Learned estimates of DFT results for known or invented materials (not first-principles results)

crystal	functional	remark	electron barrier [eV]
cubic TaC(100) on top of rhombohedral NiCl₂(0001)	ML-r²SCAN+rVV10 with HSE06 band edges	this method failed a lab check	0.97
cubic TiN(100) on top of tetragonal ZrO₂(001)	ML-r²SCAN+rVV10 with HSE06 band edges	this method failed a lab check	0.86
hexagonal WN(0001) on top of hexagonal SrTa₄O₁₁(112̄0)	ML-r²SCAN+rVV10 with HSE06 band edges	this method failed a lab check	1.13
orthorhombic PtGe(101) on top of cubic Cs₂PbCl₆(111)	ML-r²SCAN+rVV10 with HSE06 band edges	this method failed a lab check	0.01